# Predictions of a model fitted to DFT for possibly hypothetical materials (not simulated directly)

GaLaZn$_{4}$ (Cmmm, orthorhombic)
functional: ML-r2SCAN meta-GGA
shear elastic modulus: 48.2 GPa

Li3Y2InF12 (I41/a), (110) surface, from the bulk band edges
functional: ML-HSE06 hybrid DFT
VBM depth below vacuum: 10.40 eV

O$_{2}$RbSb (P2$_{1}$2$_{1}$2$_{1}$, orthorhombic), (101) surface
functional: ML-r2SCAN meta-GGA
VBM depth below vacuum: 4.21 eV

KTa$_{x}$Nb$_{1-x}$O$_{3}$ (x = 0.5)/Sr$_{x}$Pb$_{1-x}$HfO$_{3}$ (x = 0.5) interface, pseudomorphic on YScO$_{3}$(001)
functional: an ML model of a dielectric-dependent hybrid+SOC
remark: this method failed a lab check
VBM of KTa$_{0.5}$Nb$_{0.5}$O$_{3}$ relative to Sr$_{0.5}$Pb$_{0.5}$HfO$_{3}$: -1.00 eV

CuLaNi (C2/m, monoclinic), Ni vacancy (V$_{Ni}$) diffusion, path: the easiest
functional: ML-r²SCAN on a learned potential's paths
barrier height for migration: 0.89 eV

CoPtSi (F-43m, cubic), (110) surface
functional: ML-r2SCAN meta-GGA
surface formation energy: 1.88 J m-2

a-Mg$_{0.74}$Zr$_{0.26}$O$_{0.901}$N$_{0.239}$
functional: ML-r²SCAN+rVV10
remark: a learned potential made the glass
E-modulus: 130 GPa

AlBeNO (P6$_{3}$mc, hexagonal), T/K = 300
functional: ML-r2SCAN meta-GGA
lattice thermal conductivity without isotope scattering: 88 W m⁻¹ K⁻¹